None of the values below was calculated or measured; each is a machine-learned estimate of what the named method would yield. Some random noise has been added.

For a system consisting of Nb(110) bonded to HfN(110) with a sheet density of 9.8e14 sulfur atoms per cm² in between (remark: not checked against measurements), the ML-predicted r²SCAN separation energy per unit area (after relaxation, impurity kept on the side that minimizes the energy) is 2.3 J/m2.
The ML-predicted r²SCAN prediction for the best-site segregation energy of an interstitial carbon atom at the Pt (fcc)/Ge(110) interface (remark: an idealized interface) is about -2.5 eV.
For the binding energy Eb (neutral defects, > 0 is attractive) for the N_i–Ru_Zn complex in ZnTe (#216), the ML-predicted HSE06 value is about 3.14 eV.
For a vacancy of Al next to Sn on La's site in rhombohedral LaAlO3 (R-3c), the pairing energy (neutral defects, energy cost of separating the pair) expected from ML-predicted HSE06 is 3.8 eV.
The binding energy (positive if they attract) (between neutral defects) that ML-predicted HSE06 assigns to Cr on Ga's site next to interstitial Au in wurtzite GaN (P63mc) is 0.4 eV.
The minimum segregation energy (interface minus semiconductor interior, at the most favourable site) for the Te_Si substitutional defect where Mo (bcc) meets Si(110) (remark: an idealized interface), according to ML-predicted r²SCAN, is -1.9 eV.
In the ML-predicted HSE06 description of a substitutional gold impurity at the aluminum site adjacent to molybdenum in an interstitial position (Au_Al–Mo_i) in zinc blende aluminium arsenide, the binding energy (positive if they attract) (between neutral defects) is 2.3 eV.
In this work, the interface segregation energy (lowest-energy interface site minus semiconductor bulk site) for a single chromium interstitial at the junction of PtAl2 and Si(110) (remark: an idealized interface) at the ML-predicted r²SCAN level is -1.9 eV.
